Please note that all values here are machine-learned estimates of the indicated method's results, not actual calculations or measurements. Some random noise has been added.

In the ML-estimated r²SCAN description of substitutional Ge sitting between the Sc (hcp) film and the Si (001) surface (remark: an idealized interface), the interfacial segregation energy is -0.1 eV.
Next is In (101) on HfO2 (101) (tetragonal zirconia type) with an amount of Cl equivalent to 1.25 ML between them (remark: not checked against measurements), where ML-estimated r²SCAN puts the separation energy per unit area (after relaxation, impurity kept on the side that minimizes the energy) at about 0.0 J m-2.
Based on ML-estimated HSE, the binding energy (neutral pair relative to its separate neutral parts, positive if bound) for a complex of the B-on-Te substitution and Pd at a site normally held by Te at nearest-neighbour separation in 1L MoTe2 is estimated at about 1.1 eV.
Turning to tungsten at an interstitial site adjacent to zirconium replacing tin in α-tin(II) oxide (P4/nmm), the ML-estimated HSE binding energy (positive if they attract) (between neutral defects) amounts to -0.8 eV.
Note that the ML-estimated HSE binding energy (positive if they attract) (between neutral defects) for the (Cl_Ge–Co_i) defect complex in Ge is 1.81 eV.
The entry for a vacant site bordered by two Sn in substitutional positions in diamond cubic Si (Fd-3m) after capturing the Zn interstitial (remark: all defects neutral) records the ML-estimated HSE interstitial trapping energy as 3.3 eV.
The ML-estimated HSE value of the E$_{bind}$ (neutral defects, positive means attraction) for La on Si's site next to interstitial Na in 4H-SiC (P63mc) is 2.9 eV.
When the Pd (001)-on-fluorite-type CdF2 (111) interface carrying N at a coverage of 1/2 ML (remark: not checked against measurements) is treated with ML-estimated r²SCAN, the relaxed work of separation is 0.33 J m-2.
Checked the ML-estimated HSE Eb for neutral pair from neutral constituents (> 0 is attractive) for the complex formed by a substitutional vanadium impurity at the Ga site and the Mo interstitial in zinc-blende gallium phosphide (F-43m) and got 1.9 eV.
For the binding energy (positive if they attract) (between neutral defects) for the iron-palladium pair (Fe<sub>i</sub>–Pd<sub>i</sub>) in anatase titanium dioxide (I4<sub>1</sub>/amd), the ML-estimated HSE value is 0.9 eV.
As for substitutional vanadium next to substitutional Fe in Si, the pairing energy for neutral pair from neutral constituents (positive means attraction) with ML-estimated HSE comes out at 2.4 eV.
The ML-estimated HSE prediction for the pair binding energy (positive means attraction) for neutral pair from neutral constituents of Si on Zn's site next to interstitial Nb in ZnTe (F-43m) is 1.0 eV.
